Approximate values: calculated results with some random noise added.

With the approximate HSE06 with spin–orbit coupling functional, the valence band offset (first layer relative to the second layer) for GaAs0.4375Sb0.5625/Al0.125Ga0.875As0.1875Sb0.8125 on InP(001) works out to -0.16 eV.
The approximate DFT (r2SCAN) data give the average segregation energy per defect for the Mo Σ5(210) GB with interstitial S (site 2) and a vacancy (expanded site) as -3.43 eV.
For the Al_In–Al_In center in bixbyite In2O3, the pairing energy (neutral pair from neutral constituents, positive if bound) expected from approximate hybrid DFT (HSE06) is about -0.07 eV.
For the Cl_O–Si_Ga center in monoclinic Ga2O3, we find the approximate DFT (r2SCAN) lowest energy found at a separation of 4.29 Å relative to the nearest-neighbor pair (charge state +2) to be about -0.6 eV.
